Surrogate-model predictions

| Compound | Space group | System | Functional | Remark | (+/−) level relative to the valence band maximum [eV] |
|---|---|---|---|---|---|
| monoclinic HfO2 | P2_1/c, No. 14 | P_Hf–Si_Hf complex | ML-HSE | shallow levels aren't counted | 4.1 |